Formula, Space group, Case, Theory, Remark, Result
BaNaLaF6, P-3, -, ML-DFT-r2SCAN, -, hole mass 8 m_e
amorphous 42.4Ta₂O₅–48.5ZrO₂–9.1Sc₂O₃ (mol%), -, -, ML-DFT-r2SCAN, a learned potential made the glass, static dielectric constant 20
double perovskite WFeLaNaO₆, -, "neutral O vacancy (V_O), O-rich", ML-r2SCAN+U, -, defect formation energy 5.5 eV
Sr3In2As4, I41/acd, -, ML-DFT-HSE06, -, electronic permittivity 9
amorphous 73GeO₂–17ZnO–10SiO₂ (mol%), -, -, ML-r2SCAN+rVV10, a learned potential made the glass, density 3.9 g/cm³
ordered FrBr₀.₇₅Cl₀.₂₅, Pm3̄m, -, ML-r2SCAN+rVV10, -, mean electron mass 0.3 m_e
Au₄Mg₂Y₃, Amm2, -, ML-DFT-r2SCAN, -, bulk modulus 83 GPa
Ge₂CdSiSe₄, Pmn2₁, Ge-on-Cd antisite defect (Ge_Cd), ML-DD-RSH-CAM, further charges may be stable, transition level above valence band (0/-1) 1.3 eV
beryllium diphosphide, R32, -, ML-DFT-r2SCAN, -, static permittivity 9
HfKS₂F, P2₁/m, substitutional La on the Hf site (La_Hf), ML-r2SCAN with HSE06 band edges, further charges may be stable, transition level above valence band (0/-1) 0.6 eV
Nb₃Sn/ZnO (0001̄) Schottky junction, -, -, ML-r2SCAN with HSE06 band edges, this method failed a lab check, electron barrier 0.2 eV
CdSr₃Po₄O₁₂, Cc, (021) surface plane, ML-DFT-r2SCAN, -, surface energy 0.6 J/m2
monolayer MoTe₂ contacted by Pt (111), -, -, ML-r2SCAN+rVV10 with HSE06 band edges, this method failed a lab check, electron barrier 0.9 eV
Pt₁₂RhNi₃, P4/mmm, -, ML-DFT-r2SCAN, -, plasma frequency 5.7 eV
BaGaBO₃F₂, P6₃/m, substitutional N on the O site (N_O), ML-r2SCAN with HSE06 band edges, further charges may be stable, transition level above valence band (0/-1) 3.1 eV
Sr2LaSbO6, C2/m, -, ML-DFT-r2SCAN, -, mean electron mass 0.5 m_e